Estimated by a model fitted to DFT

Task: estimate the ML-estimated r2SCAN+rVV10 result for orthorhombic YSi (001)/cubic HfB12 (100).
Answer: work of interfacial separation 3 J/m²